Approximate values from a learned model for real and hypothetical materials (not first-principles results).

Al5 Ge1 Sn3 Ta12 (space group P2/m) by ML-r2SCAN -> total DOS at the Fermi energy 0.485 per eV per atom
Ca1 Ti2 (space group P6/mmm) by ML-r2SCAN -> total DOS at the Fermi energy 0.73 per eV per atom
Au30 In3 Mn10 Sn2 (space group P1) by ML-r2SCAN -> total DOS at the Fermi energy 0.318 per eV per atom
Bi1 Fe1 Mg6 (space group P4/mmm) by ML-r2SCAN -> total DOS at the Fermi energy 0.400 per eV per atom
Ta5 Ti1 (space group P2₁/m) by ML-r2SCAN -> total DOS at the Fermi energy 1.37 per eV per atom
Ag2 Ca1 Ge3 (space group I4/mmm) by ML-r2SCAN -> total DOS at the Fermi energy 0.312 per eV per atom
C3 Mn2 V2 (space group Cmcm) by ML-r2SCAN -> total DOS at the Fermi energy 0.438 per eV per atom
Cu1 Pd1 Sn1 Zn1 (space group I4̄m2) by ML-r2SCAN -> total DOS at the Fermi energy 0.270 per eV per atom